These calculated values have been blurred a little, so none is exact

Within approximate DFT-HSE06, the V$_{\mathrm{Ge}}$-C$_{\mathrm{Si}}$ complex in zincblende Si$_{0.5}$Ge$_{0.5}$ (ordered alloy) (remark: C_Si–v_Ge(-2) can rearrange into a lower defect; C_Si(0) can rearrange into a lower defect; v_Ge(-2) can rearrange into a lower defect) is found to have a binding energy (positive if they attract) (C_Si(0) + v_Ge(-2) → C_Si–v_Ge(-2)) of 0.33 eV.
Ge on Zr's site next to Y on Zr's site in monoclinic ZrO2 in P21/c was studied in approximate DFT-HSE06, where its binding energy (positive if they attract) (Ge_Zr(+1) + Y_Zr(-1) → Ge_Zr–Y_Zr(0)) equals 0.9 eV.
The Ta$_{\mathrm{Hf}}$-Al$_{\mathrm{Zr}}$ complex in monoclinic ordered Hf$_{0.5}$Zr$_{0.5}$O$_2$ in No. 7 (ordered alloy) was studied in approximate DFT-HSE06, where its binding energy (positive if they attract) (Al_Zr(-1) + Ta_Hf(-1) → Al_Zr–Ta_Hf(-2)) equals -0.05 eV.
The Y$_{\mathrm{Hf}}$-P$_{\mathrm{Si}}$ complex in zircon-type HfSiO$_4$ was studied in approximate DFT-HSE06, where its binding energy (positive if they attract) (P_Si(+1) + Y_Hf(-1) → P_Si–Y_Hf(0)) equals 0.31 eV.